Compound; Method; Remark; ΔEf [eV/atom]
a-Si0.75Na0.13B0.12O1.745; ML-r2SCAN+rVV10; a learned potential made the glass; -2.9
a-Ge17Se41Te42; ML-r2SCAN+rVV10; a learned potential made the glass; 0.0
amorphous Ge17As35Se33S15; ML-r2SCAN+rVV10; a learned potential made the glass; -0.1
a-In0.82Si0.11Zn0.07O1.52; ML-r2SCAN+rVV10; a learned potential made the glass; -1.9
amorphous Zr58Ga34Hf8 oxide; ML-r2SCAN+rVV10; a learned potential made the glass; -3.2
a-Y0.49Hf0.47Si0.04O1.755; ML-r2SCAN+rVV10; a learned potential made the glass; -3.8
a-Ge0.67Hf0.33O2; ML-r2SCAN+rVV10; a learned potential made the glass; -2.3
a-As13Te87; ML-r2SCAN+rVV10; a learned potential made the glass; 0.1